Surrogate-model predictions

Formula  Space group  System  Method  Remark  Result
C  Fd-3m  interstitial Ni next to interstitial Ni  estimated HSE06  shallow levels aren't counted  (+2/+1) charge transition level above the VBM 0.82 eV
β-Ga$_{2}$O$_{3}$  C2/m  defect pair of an interstitial nickel atom and a substitutional chlorine impurity at the oxygen site  ML-predicted HSE06  shallow levels aren't counted  (+3/+2) charge transition level above the VBM 2.13 eV
monoclinic ZrO$_{2}$  P2$_{1}$/c  defect pair of a substitutional zinc impurity at the zirconium site and a substitutional rhenium impurity at the zirconium site  ML-predicted HSE06  shallow levels aren't counted  (+3/+1) charge transition level above the VBM 0.63 eV
theta-Al$_{2}$O$_{3}$  C2/m  defect pair of an interstitial hydrogen atom and a substitutional calcium impurity at the aluminum site  ML-estimated HSE06  shallow levels aren't counted  (+1/0) charge transition level above the VBM 0.41 eV
bromellite (BeO)  -  defect pair of a substitutional phosphorus impurity at the oxygen site and a substitutional boron impurity at the beryllium site  ML-predicted HSE06  shallow levels aren't counted  (+2/+1) charge transition level above the VBM 2.31 eV
alpha-quartz SiO$_{2}$  -  defect pair of a missing silicon atom and a substitutional iron impurity at the silicon site  estimated HSE06  shallow levels aren't counted  (+2/+1) charge transition level above the VBM 0.29 eV
tetragonal rutile SnO$_{2}$  -  defect pair of a substitutional manganese impurity at the tin site and a substitutional beryllium impurity at the tin site  surrogate HSE06  shallow levels aren't counted  (+1/0) charge transition level above the VBM 0.81 eV
ordered Hf$_{0.5}$Zr$_{0.5}$O$_{2}$  Pc  defect pair of a missing oxygen atom and a substitutional beryllium impurity at the zirconium site, ordered alloy structure  ML-predicted HSE06  shallow levels aren't counted  (−1/−2) charge transition level above the VBM 4.66 eV
zircon-type HfSiO$_{4}$  -  defect pair of an interstitial carbon atom and silicon on the hafnium site  ML-HSE06  shallow levels aren't counted  (+2/+1) charge transition level above the VBM 3.33 eV
monoclinic HfO2  P21/c  Ti on Hf's site next to interstitial Cu  ML-HSE06  shallow levels aren't counted  (−1/−2) charge transition level above the VBM 5.28 eV
wurtzite GaN  P6$_{3}$mc  defect pair of an interstitial chromium atom and a substitutional carbon impurity at the gallium site  ML-HSE06  shallow levels aren't counted  (+1/0) charge transition level above the VBM 3.02 eV
diamond cubic Si  -  defect pair of an interstitial manganese atom and selenium on a lattice site  ML-predicted HSE06  shallow levels aren't counted  (+1/0) charge transition level above the VBM 1.05 eV
alpha-quartz GeO2  P3121  P on Ge's site next to interstitial Mn  ML-estimated HSE06  shallow levels aren't counted  (+2/+1) charge transition level above the VBM 3.27 eV
zincite (ZnO)  -  defect pair of an interstitial chromium atom and a substitutional silicon impurity at the zinc site  ML-estimated HSE06  shallow levels aren't counted  (+3/+2) charge transition level above the VBM 1.31 eV
zinc blende Si$_{0.5}$Ge$_{0.5}$  -  defect pair of a substitutional palladium impurity at the silicon site and a substitutional lithium impurity at the silicon site, ordered alloy structure  estimated HSE06  shallow levels aren't counted  (−2/−3) charge transition level above the VBM 0.92 eV
cubic Y$_{2}$O$_{3}$  Ia$\bar{3}$  defect pair of a substitutional sodium impurity at the yttrium site and a substitutional copper impurity at the yttrium site  ML-predicted HSE06  shallow levels aren't counted  (0/−1) charge transition level above the VBM 1.11 eV
hexagonal La2O3  P-3m1  Hf on La's site next to interstitial Be  ML-predicted HSE06  shallow levels aren't counted  (+3/+1) charge transition level above the VBM 3.91 eV
wurtzite AlN  -  defect pair of an interstitial carbon atom and a substitutional antimony impurity at the aluminum site  ML-HSE06  shallow levels aren't counted  (+1/0) charge transition level above the VBM 2.36 eV
2H-MoS$_{2}$  -  defect pair of an interstitial manganese atom and a substitutional titanium impurity at the molybdenum site  ML-predicted HSE06  shallow levels aren't counted  (+1/0) charge transition level above the VBM 0.06 eV
4H-SiC  P6$_{3}$mc  defect pair of an interstitial oxygen atom and a substitutional palladium impurity at the silicon site  ML-predicted HSE06  shallow levels aren't counted  (−1/−2) charge transition level above the VBM 2.38 eV
zinc blende GaP  -  defect pair of a missing gallium atom and a substitutional scandium impurity at the gallium site  ML-estimated HSE06  shallow levels aren't counted  (−1/−2) charge transition level above the VBM 0.82 eV
beta-Si$_{3}$N$_{4}$  -  defect pair of a substitutional boron impurity at the silicon site and a substitutional arsenic impurity at the nitrogen site  ML-predicted HSE06  shallow levels aren't counted  (0/−1) charge transition level above the VBM 2.28 eV
Ge-I  -  defect pair of platinum on a lattice site and bismuth on a lattice site  ML-predicted HSE06  shallow levels aren't counted  (+1/0) charge transition level above the VBM 0.2 eV
ZrSiO$_{4}$  I4$_{1}$/amd  defect pair of a substitutional titanium impurity at the zirconium site and a substitutional calcium impurity at the silicon site  estimated HSE06  shallow levels aren't counted  (−2/−3) charge transition level above the VBM 4.94 eV